Machine-learning estimates, not calculations

Task: estimate the estimated HSE result for Al on Hf's site next to Mn on Hf's site in monoclinic HfO2 in P21/c.
Answer: association energy (neutral pair from neutral constituents, positive means attraction) 0.87 eV